## In(101) on top of HfGeO4(001) (scheelite structure)
ML-r2SCAN+rVV10 results
remark: this method failed a lab check
ideal work of separation (W_sep): 0.46 J m⁻²

## BiMgAlS4 [P4/nnc]
ML-DFT (r2SCAN) results
static dielectric constant ε0: 25.5

## BiSr6Sb2I3 [C2/m]
ML-r2SCAN+rVV10 results
effective mass of electrons: 0.40 m_e

## glassy La0.57Si0.43Ox
ML-r2SCAN with HSE06's shift results
remark: a learned potential made the glass; this method failed a lab check
estimated Tauc band gap: 6.04 eV

## (211) Al2MnLu2O8 surface [P-42c]
ML-DFT (r2SCAN) results
r2SCAN-calculated hydrogen adsorption energy ΔE_H: -2.12 eV

## Ba3AlS4Cl [Pnma], at 300 K
ML-r2SCAN+rVV10 results
lattice contribution to thermal conductivity in the isotopically pure limit: 0.88 W/(m K)

## amorphous Ge55Te32S13
ML-r2SCAN+D3 results
remark: a learned potential made the glass
E_form: 0.02 eV/atom

## ScPt3 on GaP(001)
ML-r2SCAN with HSE06 band edges results
remark: this method failed a lab check
electron barrier height: 1.04 eV

## C16H13Br2Sn [P-1]
ML-r2SCAN+rVV10 results
hole mass: 4.5 m_e

## CuAgMo4Pt10W4 [R-3m]
ML-DFT (r2SCAN) results
shear modulus of elasticity: 119 GPa

## LaRhO3(100)/Si(110) junction, coincidence cell 2
ML-r2SCAN+rVV10 results
remark: this method failed a lab check
separation work: 3.32 J m⁻²

## PbZn2P2O7 [P4/nnc]
ML-DFT (r2SCAN) results
estimated band-gap energy: 4.19 eV

## glassy Te0.49As0.37Se0.14
ML-r2SCAN+rVV10 results
remark: a learned potential made the glass
density: 5.23 g/cm^3

## Ni22Nb8Mg3As2P6 [Pnma]
ML-DFT-LDA results
shear modulus of elasticity: 90 GPa

## ZnSr2N2 [I4/mmm], lithium replacing zinc (Li_Zn)
ML-r2SCAN with HSE06 band edges results
remark: further charges may be stable
ε(-/0) − Ev: 0.26 eV

## Pm-3m MgAg(100) on F-43m VFeSb(100)
ML-r2SCAN+rVV10 with HSE06 band edges results
remark: this method failed a lab check
electron barrier height: 0.57 eV

## WSe2(0001)/TeO3(01-12) stack
ML-r2SCAN+rVV10 with HSE06 band edges results
valence band offset (WSe2 relative to TeO3): 2.86 eV

## Tl2CeAcS4 [P2/m]
ML-r2SCAN+rVV10 results
ΔEf: -1.72 eV/atom

## NbB2 [Fd-3m], neutral missing niobium atom (V_Nb), at the Nb-rich extreme
ML-DFT (r2SCAN) results
E_form: 1.51 eV

## Pb4Bi6O13 [Amm2], (010) surface
ML-r2SCAN+rVV10 results
surface formation energy: 0.50 J m⁻²

## Bi2O2Se [C2/c]
ML-r2SCAN and r2SCAN+rVV10 results
ε∞: 9.7

## junction between InAs and In0.1875Al0.25Ga0.5625Sb, coherently strained to (001)-oriented InSb0.5P0.5
ML-HSE06+SOC results
remark: this method failed a lab check
valence band offset (InAs relative to In0.1875Al0.25Ga0.5625Sb): -0.41 eV

## Ga/a-HfSiO4
ML-DFT (r2SCAN) results
remark: a learned potential made the glass; this method failed a lab check
effective workfunction Φ_eff: 4.26 eV

## Ca3K2Cl8 [C2/m]
ML-hybrid DFT (HSE06) results
estimated band-gap energy: 6.86 eV

## CaMnAl6 [P4/mmm]
ML-DFT (r2SCAN) results
bulk modulus B0: 70 GPa

## AlInP2(001) [zincblende (100)]/hexagonal GaN(11-20) stack
ML-r2SCAN+rVV10 with HSE06 band edges results
valence band offset (AlInP2 relative to GaN): 0.52 eV

## glassy S0.49Ge0.39Ga0.12
ML-r2SCAN+D3 results
remark: a learned potential made the glass
E_form: -0.29 eV/atom

## (10-10) Pd14PSe13 surface [P3]
an ML model of the study of adsorption in HSE06+D4 (starting from r2SCAN's structures) results
HSE06-D4 Ead of F: 0.07 eV

## junction between GaAsP (P content 43.75%) and In0.1875Al0.8125As0.4375P0.5625, coherently strained to (110)-oriented AlAs
ML-HSE06+SOC results
remark: this method failed a lab check
valence band offset (GaAs0.5625P0.4375 relative to In0.1875Al0.8125As0.4375P0.5625): 0.54 eV

## Y2SiO5(11-1)/TiSi2(010) [Cmcm] junction
ML-r2SCAN+rVV10 results
remark: this method failed a lab check
separation work: 1.59 J m⁻²

## (010) AuGeAsS surface [Pmn21]
ML-DFT (r2SCAN) results
VBM depth below vacuum: 5.15 eV

## Cmce P(010) on C2/c LuNbO4(110)
ML-r2SCAN+rVV10 with HSE06 band edges results
valence band offset (P relative to LuNbO4): 1.91 eV